Sr₁₃ZnCuIr₃Pt₂ (Pmmm, No. 47) by ML-r²SCAN+rVV10 -> bulk modulus B 32 GPa